Properties predicted by machine learning for possibly hypothetical materials (not calculations).

We ran ML-r2SCAN+rVV10 on a neutral Sn vacancy in SnGeTeS [R3m] (Sn-rich conditions) and found that its energy of formation is 0.3 eV.

When Zr incorporated on the Sb sublattice in Na3SbO3 [I-43m] is calculated with ML-r2SCAN with HSE06 band edges (remark: further charges may be stable), the (0/1-) charge transition level above the VBM is 3.4 eV.